the interface between crystalline Zr3PtN4 and ZrO2 was studied in ML-r2SCAN meta-GGA (remark: a learned potential made the glass; this method failed a lab check), where its effective work function equals 3.78 eV.
A single Pd ↔ Au site swap in Au2Pd (space group P4/mmm, no. 123) (charge: 0) was studied in ML-r2SCAN meta-GGA, where its energy to exchange two nearby atoms equals 0.48 eV.